Machine-learning estimates, not calculations

Compound & Functional & Remark & Separation work [J/m2] \\
\hline
trigonal Ag$_2$F(10$\bar{1}$0)/tetragonal XeF$_2$(101) junction & estimated r²SCAN+rVV10 & this method failed a lab check: work of separation & 0.45 \\